{"formula": "Y2Mg2MnNi6Au6", "sg": "Cmmm, No. 65", "xc": "ML-r²SCAN", "plasma frequency [eV]": 3.7}
{"formula": "Pt3Sn(111) deposited on Hf-ended SrHfO3(101)", "xc": "ML-r²SCAN+rVV10 with HSE06 band edges", "electron barrier [eV]": 3.2}
{"formula": "La2Fe2Co15", "sg": "R-3m", "case": "(01-12) surface", "xc": "ML-r²SCAN", "surface energy [J/m2]": 1.9}
{"formula": "amorphous Al94Mn6 oxynitride with 5% N", "xc": "ML-r²SCAN", "remark": "a learned potential made the glass", "estimated gap with tail states [eV]": 3.1}
{"formula": "Mg3Zn2Ni3O8", "sg": "Pm, No. 6", "xc": "ML-r²SCAN", "estimated band gap [eV]": 2.0}
{"formula": "Li9NiV5Si5O20", "sg": "Pc, No. 7", "xc": "ML-r²SCAN+U", "bulk modulus [GPa]": 115}
{"formula": "Na3InSe3", "sg": "C2/m", "xc": "ML-r²SCAN+rVV10", "hole mass [m_e]": 1.6}
{"formula": "hexagonal Zn(0001)/cubic InAs(111)A interface, lattice match 2", "xc": "ML-r²SCAN+rVV10 with HSE06 band edges", "remark": "this method failed a lab check", "electron barrier [eV]": -0.1}
{"formula": "V2Cr2CoNi3O15", "sg": "C2/c", "xc": "ML-HSE", "electronic permittivity": 5.8}
{"formula": "KMnH2BP2O9", "sg": "P2_1/c, No. 14", "case": "(010)-oriented surface", "xc": "ML-RPBE", "adsorption energy of N by RPBE [eV]": 2.4}
{"formula": "La2AgGaTe5", "sg": "Cmc2_1, No. 36", "xc": "ML-r²SCAN+rVV10", "estimated band gap [eV]": 0.5}
{"formula": "TiIn2Fe16", "sg": "Pnma, No. 62", "xc": "ML-r²SCAN", "estimated band gap [eV]": 0.0}
{"formula": "amorphous Pr0.9Sc0.1O1.5 on GaN", "xc": "ML-r²SCAN with hybrid band edges", "remark": "a learned potential made the glass; this method failed a lab check; 4f levels left out", "electron barrier [eV]": 1.5}
{"formula": "PdCu5I12", "sg": "P1, No. 1", "xc": "ML-r²SCAN", "estimated band gap [eV]": 0.1}
{"formula": "monolayer SnO on Au(110)", "xc": "ML-r²SCAN+rVV10 with HSE06 band edges", "remark": "this method failed a lab check", "electron barrier [eV]": 1.6}
{"formula": "YPtSn2", "sg": "P4/nmm, No. 129", "xc": "ML-r²SCAN", "phonon-limited resistivity at 300 K [μΩ cm]": 29}
{"formula": "In0.625Ga0.375As/Zn0.1875Mg0.8125S on AlAs(001)", "xc": "ML-HSE06 + spin-orbit coupling", "remark": "this method failed a lab check", "hole barrier from the first layer into the second [eV]": 2.4}
{"formula": "β-(Al0.25Ga0.75)2O3/β-Al1.25In0.5Ga0.25O3 heterojunction (substrate: β-Al0.75In0.25GaO3(010))", "xc": "an ML model of a dielectric-dependent hybrid + spin-orbit coupling", "remark": "this method failed a lab check", "hole barrier from the first layer into the second [eV]": 0.2}
{"formula": "Al2Te2ICl", "sg": "Fmm2", "xc": "ML-HSE", "estimated band gap [eV]": 3.0}
{"formula": "amorphous zirconium barium aluminum oxynitride (Zr0.81Ba0.11Al0.08O0.705N0.763)", "xc": "ML-r²SCAN with HSE06's shift", "remark": "a learned potential made the glass; this method failed a lab check", "estimated Tauc gap [eV]": 3.0}
{"formula": "CaTiO3/SrHf0.75Sn0.25O3 heterojunction (substrate: Ba0.5Sr0.5ZrO3(001))", "xc": "an ML model of a dielectric-dependent hybrid + spin-orbit coupling", "remark": "this method failed a lab check", "electron barrier from the first layer into the second [eV]": 2.4}
{"formula": "Pt5Ga3 on CdSe(0001)", "xc": "ML-r²SCAN", "interface energy [J/m²]": 0.8}
{"formula": "Te4Se4O", "sg": "Cc", "xc": "ML-r²SCAN", "bulk modulus [GPa]": 14}
{"formula": "CaY3", "sg": "P6_3/mmc, No. 194", "xc": "ML-r²SCAN", "formation energy [eV/atom]": 0.1}